Surrogate-model predictions

* Cmcm TiSi2(010) on P63/mmc WB2(0001): estimated r2SCAN+rVV10 work of separation 5.29 J/m²
* thortveitite-type indium disilicate (110)/rhombohedral sodium lutetium sulfide (0001): estimated r2SCAN+rVV10 work of separation 0.56 J/m²
* MoSi2-type TaNi₂ (001)/orthorhombic ditungsten carbide (111): estimated r2SCAN+rVV10 work of separation 4.88 J/m²
* tetragonal diiron boride (001)/tetragonal zirconium silicon selenide (001): estimated r2SCAN+rVV10 work of separation 1.57 J/m²
* Fm-3m Co(100) on I4/mcm Fe2B(211): estimated r2SCAN+rVV10 work of separation 4.69 J/m²
* rhenium (0001) on a thortveitite-type yttrium disilicate (111) substrate: estimated r2SCAN+rVV10 (remark: this method failed a lab check: a work of adhesion's change between two substrates) work of separation 1.01 J/m²
* C49 zirconium disilicide (010)/wurtz-stannite Cu₂MgSiS₄ (010): estimated r2SCAN+rVV10 (remark: this method failed a lab check: work of separation) work of separation 1.46 J/m²
* rhombohedral NaInSe₂ (112̄0)/orthorhombic lanthanum scandate (001): estimated r2SCAN+rVV10 work of separation 1.4 J/m²
* hexagonal palladium silicide (0001)/fluorite-type PtIn₂ (111): estimated r2SCAN+rVV10 work of separation 2.02 J/m²
* cubic nickel monoaluminide (110)/orthorhombic lanthanum indate (100): estimated r2SCAN+rVV10 (remark: this method failed a lab check: work of separation) work of separation 1.68 J/m²
* hexagonal cobalt (101̄0)/hexagonal gallium nitride (101̄0): estimated r2SCAN+rVV10 (remark: this method failed a lab check: work of separation) work of separation 2.17 J/m²
* cubic SrMg (100)/trigonal zirconium ditelluride (0001): estimated r2SCAN+rVV10 work of separation 1.4 J/m²
* trigonal Ti₃O (0001)/trigonal V₆C₅ (0001): estimated r2SCAN+rVV10 work of separation 6.57 J/m²
* P213 ZrOS(100) on I-4 ZnGa2Se4(001): estimated r2SCAN+rVV10 work of separation 2.02 J/m²
* Fm-3m ThP(100) on Pnma SrSnO3(010): estimated r2SCAN+rVV10 (remark: this method failed a lab check: work of separation) work of separation 2.64 J/m²
* monoclinic Ni₅Ge₃ (100)/orthorhombic calcium sulfate (100): estimated r2SCAN+rVV10 (remark: this method failed a lab check: work of separation) work of separation 0.62 J/m²
* gold (111) on a rock salt-type lithium fluoride (001) substrate: estimated r2SCAN+rVV10 (remark: this method failed a lab check: a work of adhesion's change between two substrates) work of separation 0.41 J/m²
* cubic lithium bromide (110)/monazite neodymium phosphate (001): estimated r2SCAN+rVV10 work of separation 0.62 J/m²
* orthorhombic Hf₃AlN (010)/orthorhombic dicalcium germanide (100): estimated r2SCAN+rVV10 (remark: this method failed a lab check: work of separation) work of separation 1.85 J/m²
* bcc tungsten (110)/tetragonal tin dioxide (100): estimated r2SCAN+rVV10 (remark: this method failed a lab check: work of separation) work of separation 3.33 J/m²
* C15 ScNi₂ (111)/bcc tungsten (110): estimated r2SCAN+rVV10 work of separation 4.98 J/m²
* hexagonal Ta₃AlC₂ (0001)/cubic HoTl (110): estimated r2SCAN+rVV10 work of separation 3.27 J/m²
* Cu₃Au (111) on a B-type pentoxide-type niobium pentoxide (100) substrate: estimated r2SCAN+rVV10 (remark: this method failed a lab check: a work of adhesion's change between two substrates) work of separation 1.2 J/m²
* P21/c Co2Al9(011) on 4H SiC(0001)B: estimated r2SCAN+rVV10 (remark: this method failed a lab check: work of separation) work of separation 3.29 J/m²